Y2SnB6 (Pbam) by ML-r2SCAN => resistivity times mean free path along best axis 17 ×10⁻¹⁶ Ω m²
Au3Sn (Pmmn) by ML-r2SCAN => resistivity times mean free path along best axis 11 ×10⁻¹⁶ Ω m²
Zr2MgCu3Ga4 (P-4m2) by ML-r2SCAN => resistivity times mean free path along best axis 14 ×10⁻¹⁶ Ω m²
TaCaZn2 (Cm) by ML-r2SCAN => resistivity times mean free path along best axis 14 ×10⁻¹⁶ Ω m²
Cr3Fe3Ir2Rh2 (R-3m) by ML-r2SCAN => resistivity times mean free path along best axis 15 ×10⁻¹⁶ Ω m²
BaNb14Ga (P4/mmm) by ML-r2SCAN => resistivity times mean free path along best axis 9 ×10⁻¹⁶ Ω m²
Ca15Sc5Al12Pd8 (P-3m1) by ML-r2SCAN => resistivity times mean free path along best axis 29 ×10⁻¹⁶ Ω m²
Ba2Sc8Sb5P5 (P3m1) by ML-r2SCAN+rVV10 => resistivity times mean free path along best axis 32 ×10⁻¹⁶ Ω m²
BiRuO5 (P-1) by ML-r2SCAN => resistivity times mean free path along best axis 105 ×10⁻¹⁶ Ω m²
Au5S (Cmmm) by ML-r2SCAN => resistivity times mean free path along best axis 15 ×10⁻¹⁶ Ω m²
Y6As2TeSe3 (I4/mmm) by ML-r2SCAN+rVV10 => resistivity times mean free path along best axis 17 ×10⁻¹⁶ Ω m²
ZrCo2Si2 (Pmmn) by ML-r2SCAN => resistivity times mean free path along best axis 12 ×10⁻¹⁶ Ω m²
SrLa2Al3Sn6 (Pnma) by ML-r2SCAN => resistivity times mean free path along best axis 23 ×10⁻¹⁶ Ω m²
Sc3In11 (Immm) by ML-r2SCAN => resistivity times mean free path along best axis 17 ×10⁻¹⁶ Ω m²
Sc3Nb2N6 (P312) by ML-r2SCAN => resistivity times mean free path along best axis 22 ×10⁻¹⁶ Ω m²
Ag2Rh5In (Pbam) by ML-r2SCAN => resistivity times mean free path along best axis 10 ×10⁻¹⁶ Ω m²
Y5Au4Sn (P4/mmm) by ML-r2SCAN => resistivity times mean free path along best axis 14 ×10⁻¹⁶ Ω m²
Ru2Bi2Al (P4/mbm) by ML-r2SCAN => resistivity times mean free path along best axis 15 ×10⁻¹⁶ Ω m²
Ag5AsPd3Se8 (Pnnm) by ML-r2SCAN => resistivity times mean free path along best axis 20 ×10⁻¹⁶ Ω m²
LaPt2Si2 (P2_1/c) by ML-r2SCAN => resistivity times mean free path along best axis 16 ×10⁻¹⁶ Ω m²
MgHfZnGa (Pmmm) by ML-r2SCAN => resistivity times mean free path along best axis 14 ×10⁻¹⁶ Ω m²
Ba2Sb2Te (I4/mmm) by ML-r2SCAN+rVV10 => resistivity times mean free path along best axis 19 ×10⁻¹⁶ Ω m²
Rh3PdAl4 (I4/mmm) by ML-r2SCAN => resistivity times mean free path along best axis 11 ×10⁻¹⁶ Ω m²
CoMnN2 (P6_3/mmc) by ML-r2SCAN => resistivity times mean free path along best axis 15 ×10⁻¹⁶ Ω m²
Mg8PdGa2 (C2/m) by ML-r2SCAN => resistivity times mean free path along best axis 15 ×10⁻¹⁶ Ω m²
Sc2CoP (P21/m) by ML-r2SCAN => resistivity times mean free path along best axis 23 ×10⁻¹⁶ Ω m²
TaZrZn2 (P4mm) by ML-r2SCAN => resistivity times mean free path along best axis 10 ×10⁻¹⁶ Ω m²
Mg2Pt2Au (P4/mbm) by ML-r2SCAN => resistivity times mean free path along best axis 11 ×10⁻¹⁶ Ω m²
AgS (P-6m2) by ML-r2SCAN => resistivity times mean free path along best axis 13 ×10⁻¹⁶ Ω m²
Pt3Au2Zn4 (C2/m) by ML-r2SCAN => resistivity times mean free path along best axis 10 ×10⁻¹⁶ Ω m²
Sr4Pt3Bi (I4/mmm) by ML-r2SCAN => resistivity times mean free path along best axis 20 ×10⁻¹⁶ Ω m²
Ba2Pt2Au3 (C2/m) by ML-r2SCAN => resistivity times mean free path along best axis 21 ×10⁻¹⁶ Ω m²